Estimates for ideal, clean interfaces

| crystal | theory | remark | ideal work of separation (W_sep) [J m⁻²] |
|---|---|---|---|
| Pm-3m LuPd(110)/P4/mbm Hf3Ge2(110) | ML-estimated r2SCAN+rVV10 | - | 3.07 |
| P6_3/mmc TiSe(10-10)/P6_3mc ZnO(10-10) | ML-estimated r2SCAN+rVV10 | this method failed a lab check: work of separation | 1.07 |